At the ML-r2SCAN+rVV10 with HSE06 band edges level, ML WSe2 in contact with CoSi2(111) (remark: this method failed a lab check) shows a φBn of 1.5 eV.
According to ML-r2SCAN+rVV10 with HSE06 band edges, monolayer GaTe on TaSe2 (remark: this method failed a lab check) has a φBn of 1.7 eV.
According to ML-r2SCAN+rVV10 with HSE06 band edges, monolayer ZrNCl on Nb(110) (remark: this method failed a lab check) has a φBn of -0.2 eV.
According to ML-r2SCAN+rVV10 with HSE06 band edges, monolayer MoTe2 on Sn(101) (remark: this method failed a lab check) has a φBn of 0.6 eV.
According to ML-r2SCAN+rVV10 with HSE06 band edges, ML antimonene in contact with Cu(111) (remark: this method failed a lab check) has a φBn of 0.7 eV.
According to ML-r2SCAN+rVV10 with HSE06 band edges, ML SnO in contact with Pd(100) (remark: this method failed a lab check) has a φBn of 2.1 eV.
At the ML-r2SCAN+rVV10 with HSE06 band edges level, ML HfSe2 in contact with Pt(111) (remark: this method failed a lab check) shows a φBn of 0.5 eV.
At the ML-r2SCAN+rVV10 with HSE06 band edges level, ML arsenene in contact with Ta(110) (remark: this method failed a lab check) shows a φBn of 1.0 eV.
According to ML-r2SCAN+rVV10 with HSE06 band edges, monolayer TiS3 on Td-WTe2 (remark: this method failed a lab check) has a φBn of 0.3 eV.
According to ML-r2SCAN+rVV10 with HSE06 band edges, ML PtSe2 in contact with TaSe2 (remark: this method failed a lab check) has a φBn of 1.3 eV.
At the ML-r2SCAN+rVV10 with HSE06 band edges level, ML ZrS2 in contact with NiSi2(111) (remark: this method failed a lab check) shows a φBn of 0.4 eV.
At the ML-r2SCAN+rVV10 with HSE06 band edges level, ML MoSi2N4 in contact with Cu(111) (remark: this method failed a lab check) shows a φBn of 0.6 eV.